Estimates, from a fitted model

# ML-estimated electron work function [electron volts]; ML-estimated formation enthalpy per atom [eV atom⁻¹]; ML-estimated bulk modulus [GPa]; ML-estimated thermal conductivity k [W/(m K)]; ML-estimated Debye characteristic temperature [K]
Fe3Sn2Bi4S11: 5.01, -0.45, 42.6, 0.91, 230
VSi: 4.57, -0.52, 176, 22.4, 650
Na₀.₁Zn₀.₉Ge₁.₈₅Ga₀.₁₅N₃ (P6₃mc): 5.17, -0.38, 160, 12.2, 570
La1.6Y0.4C2.946: 2.52, -0.37, 96, 2.94, 370
NGe₂: 4.72, 0.00, 67, 16.6, 380
Ba₈Ca(BN₂)₆: 2.86, -1.2, 64, 1.71, 280
platinum diboride: 5.16, -0.08, 274, 40.7, 400
SnCl₃: 5.25, -1.1, 14.2, 0.82, 150
Li3S60: 5.02, -0.10, 11.2, 1.89, 200
Rb₄O₇Cr₁₆: 2.28, -0.9, 80, 4.28, 370
Sr₈Si₃₇.₇₇Ga₈.₂₃: 3.91, -0.21, 74, 10.3, 420
Fe₂NiAs₂ (I4/mmm): 4.55, -0.22, 118, 7.5, 310
Ir₀.₉₅Ni₀.₀₅ (Fm3̄m): 5.53, 0.03, 346, 91, 390
Rb2RuCl6 (Fm-3m): 5.48, -1.5, 14.7, 0.82, 150
KSb₃O₂₀: 5.70, -0.55, 23.4, 1.82, 260
RbFe₄Te₃S₂: 4.20, -0.51, 24.6, 1.71, 180
BaAl₆: 3.23, -0.20, 57, 24.8, 400
Zr₀.₉₉Hf₀.₀₁C₀.₉₁: 3.85, -1.1, 222, 33.6, 700
Ir₂Ni: 5.44, 0.02, 296, 72, 400
SrCl₆ (Pm3̄m): 5.73, -1.2, 13.4, 0.90, 170
YbPt5: 4.75, -0.53, 197, 27.8, 260
BaCoSeF: 3.53, -2.2, 57, 1.95, 250
K3GaS3: 3.73, -1.4, 23.2, 1.28, 230
Ba₁₃Ti₁₄O: 2.52, -0.08, 20.3, 1.80, 140